Estimates from a network trained on simulations for known or invented materials (not calculations)

orthorhombic BaIn$_2$O$_3$S in Imm2 / ML-r²SCANh (remark: without LO-TO splitting) / highest optical phonon frequency at Γ 660 1/cm
monoclinic CrMoO$_6$ in P2$_1$/c / ML-r²SCAN (remark: without LO-TO splitting) / highest optical phonon frequency at Γ 1096 1/cm
tetragonal Mg$_5$NiAg$_4$ in P4/mmm / ML-r²SCAN (remark: without LO-TO splitting) / highest optical phonon frequency at Γ 272 1/cm
hexagonal NbV$_3$Se$_4$ in P$\bar{6}$2m / ML-r²SCAN+U+rVV10 (remark: without LO-TO splitting) / highest optical phonon frequency at Γ 302 1/cm
monoclinic La$_3$Tc$_2$ClO$_8$ in Pm / ML-r²SCAN (remark: without LO-TO splitting) / highest optical phonon frequency at Γ 724 1/cm
triclinic C$_9$H$_{11}$Cu$_2$N$_{15}$ in P$\bar{1}$ / ML-r²SCAN+rVV10 (remark: without LO-TO splitting) / highest optical phonon frequency at Γ 3507 1/cm
hexagonal Mg$_5$Al$_3$ in P6$_3$/mcm / ML-r²SCAN (remark: without LO-TO splitting) / highest optical phonon frequency at Γ 344 1/cm
monoclinic Zn(SeO$_3$)$_2$ in P2$_1$/c / ML-r²SCAN+U (remark: without LO-TO splitting) / highest optical phonon frequency at Γ 905 1/cm
tetragonal Ba$_2$Si(CN$_2$)$_4$ in I$\bar{4}$2m / ML-r²SCANh (remark: without LO-TO splitting) / highest optical phonon frequency at Γ 2253 1/cm
tetragonal Nb$_4$VRu$_5$ in P4/mmm / ML-r²SCAN (remark: without LO-TO splitting) / highest optical phonon frequency at Γ 245 1/cm
Pb3Zn3TeO6(PO4)2 in P321 / ML-r²SCAN (remark: without LO-TO splitting) / highest optical phonon frequency at Γ 1044 1/cm
triclinic Mg$_8$Hg$_3$BeS$_{12}$ in P1 / ML-r²SCAN (remark: without LO-TO splitting) / highest optical phonon frequency at Γ 432 1/cm
Fe3Rh in Cmmm / ML-r²SCAN (remark: without LO-TO splitting) / highest optical phonon frequency at Γ 291 1/cm
LiAl(ThN2)2 in Pbcn / ML-r²SCAN (remark: without LO-TO splitting) / highest optical phonon frequency at Γ 757 1/cm
orthorhombic Na$_2$TaNbO$_4$ in Pmma / ML-r²SCAN (remark: without LO-TO splitting) / highest optical phonon frequency at Γ 708 1/cm
tetragonal Na$_4$TiBr$_2$Cl$_4$ in I$\bar{4}$2m / ML-r²SCAN (remark: without LO-TO splitting) / highest optical phonon frequency at Γ 273 1/cm
Mg4SrS5 in C2/m / ML-r²SCAN (remark: without LO-TO splitting) / highest optical phonon frequency at Γ 355 1/cm
orthorhombic SrAu$_2$S$_2$ in Pnma / ML-r²SCAN (remark: without LO-TO splitting) / highest optical phonon frequency at Γ 341 1/cm
tetragonal AgHg$_2$InS$_4$ in I$\bar{4}$2m / ML-r²SCAN (remark: without LO-TO splitting) / highest optical phonon frequency at Γ 304 1/cm
orthorhombic Ba$_3$La$_2$Sb$_4$ in Cmm2 / ML-r²SCAN (remark: without LO-TO splitting) / highest optical phonon frequency at Γ 142 1/cm
tetragonal V$_4$Au$_5$ in I4/mmm / ML-r²SCAN (remark: without LO-TO splitting) / highest optical phonon frequency at Γ 233 1/cm
tetragonal GeTaP in I$\bar{4}$2m / ML-r²SCAN (remark: without LO-TO splitting) / highest optical phonon frequency at Γ 355 1/cm
GaGeP3 in Pnma / ML-r²SCAN (remark: without LO-TO splitting) / highest optical phonon frequency at Γ 428 1/cm
Mg4CdTeSe4 in Pm / ML-r²SCAN+rVV10 (remark: without LO-TO splitting) / highest optical phonon frequency at Γ 315 1/cm